Learned estimates of DFT results for possibly hypothetical materials

With ML-r2SCAN, we obtain for Ba2Sr3InPd5 [P-6m2] a ρλ of 31 ×10⁻¹⁶ Ω m².
Calculations on Bi(BF4)3 [P63/m, no. 176] with ML-r2SCAN yield a centroid of the phonon DOS of 438 cm-1.
With ML-r2SCAN, we obtain for Rh2NbIn [I4/mmm, no. 139] an interband contribution to ε_2 at 3 eV of 25.
Calculations on NaAl(SO4)2 [C2/m, no. 12] with ML-r2SCAN yield an energy distance from the lowest conduction band to the next of 1.5 eV.
Calculations on KCaBe2(BO3)2F [Cc] with ML-r2SCAN yield a highest infrared intensity among the vibrational modes of 1809 km/mol.
With ML-r2SCAN, we obtain for NbFe2Au [P4/mmm] a cohesive energy (E_coh) of 4.7 eV per atom.
Calculations on CaLa2SrCu [P4/mmm] with ML-r2SCAN yield an interband contribution to ε_2 at 1.5 eV of 19.
With ML-r2SCAN shifted to the HSE06 gap, we obtain for TiSn(AsO4)2 [P21/m, no. 11] an energy at which direct absorption first reaches 1 per micrometre of 3.5 eV.
With ML-r2SCAN, we obtain for Na3Y2AcS6 [C2/m, no. 12] a centroid of the phonon DOS of 173 cm-1.
Calculations on Sr2MgBi2 [P-1, no. 2] with ML-r2SCAN+rVV10 shifted to the HSE06 gap yield a direct absorption coefficient at 589 nm of 17 per μm.
Calculations on Zr9Zn12FeBi12Ru5 [I4/mmm] with ML-r2SCAN yield a localised surface plasmon Q factor (−ε_1/ε_2) for 633 nm light of 0.0.
Calculations on Pmc21 ScAlN2(100) [wurtzite (11-20)] on Ia-3 Bi2O3(110) with ML-r2SCAN+rVV10 yield a shortest film–substrate distance of 1.7 Å.